Machine-learning estimates for real and hypothetical materials (not first-principles results).

CuAu(101) bonded to Ta2O5(100)
functional: ML-r2SCAN+rVV10 with HSE06 band edges
n-SBH: 0.65 eV

P63/mmc BaAgSb(0001) on R-3m Bi2Te3(0001)
functional: ML-r2SCAN+rVV10
remark: this method failed a lab check
work per unit area to separate the interface into two free surfaces: 0.57 J/m^2